Within ML-HSE06 + SOC, In0.5Ga0.5Sb/Al0.75Ga0.25As on InAs(001) (remark: this method failed a lab check) is found to have a valence band offset ΔE_v (positive if lower in Al0.75Ga0.25As) of 0.88 eV.
Within ML-HSE06 + SOC, the indium arsenide/magnesium sulfide heterojunction, coherently strained to (001)-oriented In0.375Ga0.625P (remark: this method failed a lab check) is found to have a valence band offset ΔE_v (positive if lower in MgS) of 2.54 eV.
the InGaAs (In fraction 0.5625)/GaAsSb (Sb fraction 0.25) heterojunction, coherently strained to (001)-oriented GaAs was studied in ML-HSE06 + SOC (remark: this method failed a lab check), where its valence band offset ΔE_v (positive if lower in GaAs0.75Sb0.25) equals -0.18 eV.
the In0.375Ga0.625As0.6875Sb0.3125/In0.8125Ga0.1875As0.375P0.625 heterojunction, coherently strained to (001)-oriented InAs was studied in ML-HSE06 + SOC (remark: this method failed a lab check), where its valence band offset ΔE_v (positive if lower in In0.8125Ga0.1875As0.375P0.625) equals 0.41 eV.
the In0.9375Ga0.0625As0.8125Sb0.1875/InGaAs (In fraction 0.5) heterojunction, coherently strained to (001)-oriented GaP was studied in ML-HSE06 + SOC (remark: this method failed a lab check), where its valence band offset ΔE_v (positive if lower in In0.5Ga0.5As) equals 0.44 eV.
the InGaAs (In fraction 0.1875)/MgSeTe (Te fraction 0.0625) heterojunction, coherently strained to (001)-oriented Si was studied in ML-HSE06 + SOC (remark: this method failed a lab check), where its valence band offset ΔE_v (positive if lower in MgSe0.9375Te0.0625) equals 1.46 eV.
the gallium arsenide/Al0.625Ga0.375As0.375Sb0.625 heterojunction, coherently strained to (001)-oriented InP was studied in ML-HSE06 + SOC (remark: this method failed a lab check), where its valence band offset ΔE_v (positive if lower in Al0.625Ga0.375As0.375Sb0.625) equals -0.09 eV.
Within ML-HSE06 + SOC, the In0.75Ga0.25As0.3125P0.6875/zinc selenide heterojunction, coherently strained to (001)-oriented GaAs (remark: this method failed a lab check) is found to have a valence band offset ΔE_v (positive if lower in ZnSe) of 0.74 eV.
Within ML-HSE06 + SOC, In0.875Al0.125As/In0.0625Al0.9375As on InP(001) (remark: this method failed a lab check) is found to have a valence band offset ΔE_v (positive if lower in In0.0625Al0.9375As) of 0.39 eV.
InAs/In0.25Al0.1875Ga0.5625Sb on InP(001) was studied in ML-HSE06 + SOC (remark: this method failed a lab check), where its valence band offset ΔE_v (positive if lower in In0.25Al0.1875Ga0.5625Sb) equals -0.73 eV.
Within ML-HSE06 + SOC, the InGaAs (In fraction 0.4375)/AlPSb (Sb fraction 0.375) heterojunction, coherently strained to (001)-oriented InP (remark: this method failed a lab check) is found to have a valence band offset ΔE_v (positive if lower in AlP0.625Sb0.375) of 0.12 eV.
the gallium antimonide/AlGaAs (Al fraction 0.8125) heterojunction, coherently strained to (001)-oriented GaAs was studied in ML-HSE06 + SOC (remark: this method failed a lab check), where its valence band offset ΔE_v (positive if lower in Al0.8125Ga0.1875As) equals 1.64 eV.